Estimates, from a fitted model

# ML-estimated volume modulus [GPa]; ML-estimated Debye temperature [K]
La0.98Al0.8B0.2O3, 178 524
Sr3In1.1Co0.9O6, 131 391
SSb2, 38.7 211
KSrMg2F7, 65 438
Ba2HgSbN, 38.0 170
NdSmO3, 143 391
AlH19N2Cl6, 8.7 234
MnAsSe3, 32.6 195
TiSCl, 25.3 263
FeZn, 119 372
Te7Rh10, 147 270
Ba2SrTl2(ZnO4)2, 99 298
Mg0.8Fe0.2Te, 36.2 195
SAsI3F6, 10.5 129
Nb2Ga2C, 166 413
CeTiGeC, 119 368